ML estimates for real and hypothetical materials.

With ML-r2SCAN meta-GGA, we obtain for monoclinic HgCrTeO₆ in No. 15 a high-frequency dielectric constant ε∞ (r2SCAN) of 5.35.